Calculated results with some random noise added

{"formula": "polar orthorhombic HfO2", "case": "first-neighbour pair formed by a vacant Hf site and F occupying one O site", "xc": "approximate HSE06", "remark": "F_O–v_Hf(+1) can rearrange into a lower defect; the host may rearrange around F_O–v_Hf(+1); the host may rearrange around F_O–v_Hf(0); F_O–v_Hf can rearrange into a lower defect", "transition level above valence band (+1/0) [eV]": 1.18}
{"formula": "C-type Y2O3", "case": "Ge occupying one Y site and Ge at a site normally held by Y side by side", "xc": "approximate HSE06", "thermodynamic +2/0 level above the valence band [eV]": 3.38}
{"formula": "InGaZnO4", "sg": "P2/m", "case": "Hf replacing an In atom next to a V_Ga vacancy, an ordered alloy", "xc": "approximate HSE06", "remark": "Hf_In–v_Ga can rearrange into a lower defect; the host may rearrange around v_Ga(0); v_Ga can rearrange into a lower defect", "binding energy (positive if they attract) (between neutral defects) [eV]": 2.02}
{"formula": "BN", "sg": "F-43m", "case": "C substituting for N directly beside the V_B defect", "xc": "approximate HSE06", "remark": "C_N–v_B can rearrange into a lower defect", "ε(0/-1) referenced to the valence band edge [eV]": 1.63}
{"formula": "alpha-quartz SiO2", "sg": "P3221", "case": "Ga occupying one Si site immediately neighbouring N on the O sublattice", "xc": "approximate HSE06", "neutral-state association energy [eV]": 1.65}
{"formula": "HfSiO4", "sg": "I41/amd", "case": "complex of N at an O site and P in place of one Si atom", "xc": "approximate HSE06", "remark": "N_O–P_Si(-4) has rearranged away from the named sites; some electrons of N_O–P_Si(-4) may be the host's own; some electrons of P_Si(-3) may be the host's own", "binding energy (positive if they attract) (N_O(-1) + P_Si(-3) → N_O–P_Si(-4)) [eV]": -0.21}
{"formula": "wurtzite GaN", "case": "Li interstitial beside C in place of one N atom", "xc": "approximate HSE06", "remark": "the host may rearrange around C_N(+3)", "binding energy (positive if they attract) (Fermi level at the valence band's top) [eV]": 0.02}
{"formula": "rutile TiO2", "case": "fluorine replacing an oxygen atom next to a V_Ti vacancy", "xc": "approximate HSE06", "remark": "sensitive to the host's soft mode; F_O–v_Ti(+2) can rearrange into a lower defect; the host may rearrange around F_O–v_Ti(+2); a lower state of F_O–v_Ti(+2) may be missing; the host may rearrange around F_O–v_Ti(+1); F_O–v_Ti can rearrange into a lower defect", "E(+2/+1) − E_VBM [eV]": 0.64}
{"formula": "CoSi2", "sg": "Fm-3m", "case": "In hopping via vacancies, fluorite-type, on Co's site, paired with a vacancy of Co", "xc": "approximate r2SCAN", "hopping barrier for long-range diffusion (in all three dimensions) [eV]": 3.44}
{"formula": "cubic diamond (C)", "case": "Mg_C-Si_C complex", "xc": "approximate HSE06", "-1/-2 ionization level above the VBM [eV]": 4.63}
{"formula": "bulk 2H-WS2", "case": "empty S lattice site and N at a site normally held by S side by side", "xc": "approximate HSE06", "Fermi-level-dependent binding energy at the valence band's top [eV]": 0.88}
{"formula": "zinc-blende AlAs", "sg": "F-43m", "case": "nearest-neighbour configuration of Si substituting for Al and a vacant As site", "xc": "approximate HSE06", "remark": "Si_Al–v_As can rearrange into a lower defect", "thermodynamic charge transition level (0/-1) from the valence band [eV]": 1.7}
{"formula": "beta-Si3N4", "sg": "P63/m", "case": "single Al atom replacing Si next to Hf occupying one Si site", "xc": "approximate HSE06", "remark": "some electrons of Al_Si–Hf_Si(-3) may be the host's own; some electrons of Hf_Si(-2) may be the host's own", "energy lowering upon pairing, Al_Si(-1) + Hf_Si(-2) → Al_Si–Hf_Si(-3) [eV]": -1.11}
{"formula": "HfZrO4", "sg": "Pc", "case": "Ga in place of one Hf atom paired with a Mg atom occupying a Hf site, an ordered alloy", "xc": "approximate HSE06", "remark": "the host may rearrange around Ga_Hf–Mg_Hf(+1); the host may rearrange around Mg_Hf(+1); a lower state of Mg_Hf(+1) may be missing", "binding energy (attraction positive) for Ga_Hf(0) + Mg_Hf(+1) → Ga_Hf–Mg_Hf(+1) [eV]": 0.84}
{"formula": "β-Ga2O3", "case": "nearest-neighbor pair of sulfur substituting for oxygen and aluminum replacing a gallium atom", "xc": "approximate HSE06", "remark": "Al_Ga–S_O(+6) can rearrange into a lower defect; Al_Ga–S_O(+6) may not be converged; the host may rearrange around Al_Ga–S_O(+6); S_O(+4) may not be converged; the host may rearrange around S_O(+4)", "binding energy of the complex formed via Al_Ga(0) + S_O(+4) + 2 h⁺ → Al_Ga–S_O(+6) [eV]": 0.82}
{"formula": "alpha-Al2O3", "sg": "R-3c", "case": "nearest-neighbour pair of a single Al vacancy and substitutional Mg on the Al site", "xc": "approximate HSE06", "remark": "Mg_Al–v_Al can rearrange into a lower defect", "thermodynamic charge transition level (-1/-2) from the valence band [eV]": 1.43}